Machine-learning estimates, not calculations

{"formula": "Ta₅B₆(010)/HfSi₂(010)", "xc": "ML-estimated r²SCAN+rVV10", "work of interfacial separation [J m⁻²]": 4.65}
{"formula": "CoGe₂(201)/KYS₂(101̄4)", "xc": "ML-estimated r²SCAN+rVV10", "remark": "this method failed a lab check: work of separation", "work of interfacial separation [J m⁻²]": 0.62}
{"formula": "YbHg(110)/4H SiC(112̄0)", "xc": "ML-estimated r²SCAN+rVV10", "remark": "this method failed a lab check: work of separation", "work of interfacial separation [J m⁻²]": 2.19}
{"formula": "IrO₂(100)/TaNi₂(001)", "xc": "ML-estimated r²SCAN+rVV10", "work of interfacial separation [J m⁻²]": 3.83}
{"formula": "Fm-3m Ca(111) on P213 PtAl(110)", "xc": "ML-estimated r²SCAN+rVV10", "work of interfacial separation [J m⁻²]": 2.77}
{"formula": "Ta₂GaC(0001)/CoSn₂(100)", "xc": "ML-estimated r²SCAN+rVV10", "work of interfacial separation [J m⁻²]": 3.18}
{"formula": "PtGe₂(110)/Co₂Al₉(001)", "xc": "ML-estimated r²SCAN+rVV10", "work of interfacial separation [J m⁻²]": 2.2}
{"formula": "P21/m HfSe3(10-1) on I-42d SiO2(110)", "xc": "ML-estimated r²SCAN+rVV10", "work of interfacial separation [J m⁻²]": 0.84}
{"formula": "PtS(101)/c-BN(100)", "xc": "ML-estimated r²SCAN+rVV10", "work of interfacial separation [J m⁻²]": 1.86}
{"formula": "Cr(110) on LaAlO3(11−20) (rhombohedral perovskite structure)", "xc": "ML-estimated r²SCAN+rVV10", "remark": "this method failed a lab check: a work of adhesion's change between two substrates", "work of separation (WoS) [J m⁻²]": 1.89}
{"formula": "NbAs(001)/Ti₂InN(0001)", "xc": "ML-estimated r²SCAN+rVV10", "work of interfacial separation [J m⁻²]": 4.36}
{"formula": "Fe₃Si(111)/Ni₃S₂(101̄1)", "xc": "ML-estimated r²SCAN+rVV10", "work of interfacial separation [J m⁻²]": 2.53}
{"formula": "Cu₃NbS₄(100)/MoO₃(100)", "xc": "ML-estimated r²SCAN+rVV10", "work of interfacial separation [J m⁻²]": 0.49}
{"formula": "Mo₃Si(100)/Rh(111)", "xc": "ML-estimated r²SCAN+rVV10", "work of interfacial separation [J m⁻²]": 4.88}
{"formula": "Lu(101̄0)/RbTmS₂(0001)", "xc": "ML-estimated r²SCAN+rVV10", "remark": "this method failed a lab check: work of separation", "work of interfacial separation [J m⁻²]": 0.23}
{"formula": "TiAlN₂(110) [rock salt (100)]/BaMg₂P₂(101̄1)", "xc": "ML-estimated r²SCAN+rVV10", "remark": "this method failed a lab check: work of separation", "work of interfacial separation [J m⁻²]": 0.72}
{"formula": "Hf(0001)/Zr₂Ni(101)", "xc": "ML-estimated r²SCAN+rVV10", "work of interfacial separation [J m⁻²]": 3.41}
{"formula": "Ni(111) on top of Si-terminated W₅Si₃(110) (W5Si3 structure)", "xc": "ML-estimated r²SCAN+rVV10", "remark": "this method has passed no lab check, and failed one on pairs that react", "work of separation (WoS) [J m⁻²]": 4.35}
{"formula": "BaH₂(001)/Gd₃BiO₃(001)", "xc": "ML-estimated r²SCAN+rVV10", "work of interfacial separation [J m⁻²]": 1.51}
{"formula": "Zr(0001) on top of NaCl(110) (rock salt structure)", "xc": "ML-estimated r²SCAN+rVV10", "remark": "this method failed a lab check: a work of adhesion's change between two substrates", "work of separation (WoS) [J m⁻²]": 0.89}
{"formula": "SmRh(100)/PdGe(111)", "xc": "ML-estimated r²SCAN+rVV10", "work of interfacial separation [J m⁻²]": 3.56}
{"formula": "Pm-3n Cr3Si(110) on I-42d AgAlTe2(110)", "xc": "ML-estimated r²SCAN+rVV10", "remark": "this method failed a lab check: work of separation", "work of interfacial separation [J m⁻²]": 3.03}
{"formula": "Ti₃InN(100)/MgAu(110)", "xc": "ML-estimated r²SCAN+rVV10", "work of interfacial separation [J m⁻²]": 2.14}
{"formula": "K₂PdCl₆(111)/CaI₂(0001)", "xc": "ML-estimated r²SCAN+rVV10", "work of interfacial separation [J m⁻²]": 0.17}
{"formula": "Zr₃AlN(021)/Pd₃B(010)", "xc": "ML-estimated r²SCAN+rVV10", "work of interfacial separation [J m⁻²]": 4.02}
{"formula": "ZrB₂(112̄0)/LaCu₂(0001)", "xc": "ML-estimated r²SCAN+rVV10", "work of interfacial separation [J m⁻²]": 3.28}
{"formula": "PtSn(101̄1)/PtSi(100)", "xc": "ML-estimated r²SCAN+rVV10", "work of interfacial separation [J m⁻²]": 2.59}
{"formula": "SrSi₆N₈(110)/KCl(100)", "xc": "ML-estimated r²SCAN+rVV10", "work of interfacial separation [J m⁻²]": 0.52}
{"formula": "Ge(110)/CaNb₂O₆(100)", "xc": "ML-estimated r²SCAN+rVV10", "work of interfacial separation [J m⁻²]": 0.49}
{"formula": "ThO₂(110)/BAs(110)", "xc": "ML-estimated r²SCAN+rVV10", "work of interfacial separation [J m⁻²]": 0.6}
{"formula": "Pnma BaCu2Se2(001) on Fm-3m Li2Te(111)", "xc": "ML-estimated r²SCAN+rVV10", "work of interfacial separation [J m⁻²]": 0.53}
{"formula": "hexagonal La(0001)/Ar(111)", "xc": "ML-estimated r²SCAN+rVV10", "remark": "this method failed a lab check: work of separation", "work of interfacial separation [J m⁻²]": 0.13}